Surrogate-model predictions

| crystal | theory | remark | work of separation [J m-2] |
|---|---|---|---|
| NbTe2(10-1) [C2/m]/PaAs2(001) [P4/nmm] | ML-predicted r²SCAN+rVV10 | - | 0.42 |
| NbN(100) [Fm-3m]/Ho2O2Se(01-11) [P-3m1] | ML-predicted r²SCAN+rVV10 | this method failed a lab check: work of separation | 1.33 |
| Al(100) [Fm-3m]/MoS2(0001) [P6_3/mmc] | ML-predicted r²SCAN+rVV10 | this method failed a lab check: work of separation | 0.42 |
| K(110) [Im-3m]/Ca2Si(011) [Pnma] | ML-predicted r²SCAN+rVV10 | this method failed a lab check: work of separation | 0.47 |